Estimates from a network trained on simulations for possibly hypothetical materials (not first-principles results).

| formula | symmetry | case | theory | remark | result |
|---|---|---|---|---|---|
| I41/a CaMoO4(001) on I-42d ZnGeP2(110) | - | - | ML-r2SCAN+rVV10 with HSE06 band edges | - | valence band offset ΔEv (positive if lower in the substrate) -3.7 eV |
| non-crystalline Si0.74Ti0.18Ta0.08O2.04 | - | - | ML-r2SCAN meta-GGA | a learned potential made the glass | static dielectric constant ε0 5.7 |
| non-crystalline Bi0.61Na0.22Si0.17O1.36 | - | - | ML-r2SCAN+rVV10 | a learned potential made the glass | Young modulus 44 GPa |
| amorphous In0.6La0.4O1.5 on top of GaN | - | - | ML-r2SCAN with hybrid band edges | a learned potential made the glass; this method failed a lab check | conduction-band offset ΔEc (insulator relative to the semiconductor) -0.5 eV |
| Pnma Cr3C2 (001)/P4/nmm SnO (001) Schottky contact | - | - | ML-r2SCAN+rVV10 with HSE06 band edges | this method failed a lab check | barrier height ΦBn -0.1 eV |
| V2Sn2N | P6_3/mmc | neutral point defect Vac_Sn, Sn-rich | ML-r2SCAN meta-GGA | - | E_form 0.6 eV |
| Ba3SrSn2 | Ibam | - | ML-r2SCAN meta-GGA | - | shear modulus 11 GPa |
| Zn4Sn3O10 | P21/m | - | ML-r2SCAN meta-GGA | - | shear modulus 59 GPa |
| I4/mmm Ca2ZnN2 (001) with a Fm-3m Mg2Ge (111) overlayer | - | - | ML-r2SCAN+rVV10 with HSE06 band edges | - | valence band offset ΔEv (positive if lower in the substrate) 1.0 eV |
| LuCl3 homobilayer | - | - | ML-r2SCAN+rVV10 | this method failed a lab check | W_sep 0.17 J/m^2 |
| Li4Fe4Cu4Br3F21 | P-4m2 | - | ML-r2SCAN+U | without LO-TO splitting | highest optical phonon frequency at Γ 612 cm^-1 |
| ZrVCr | Cmcm | - | ML-GGA-PBEsol | - | B0 161 GPa |
| GaHf3C4 | P2/m | - | ML-r2SCAN meta-GGA | - | B0 217 GPa |
| HfNb2Re | Immm | (107) surface | ML-r2SCAN meta-GGA | - | vacuum work function 3.9 eV |
| Ni2As2O7(110) | C2/m | - | ML-RPBE | - | ΔE_O (RPBE) 3.3 eV |
| Zr | P63/mmc | dilute Si solute | ML-r2SCAN meta-GGA | - | solution enthalpy referenced to the pure solute element -1.0 eV |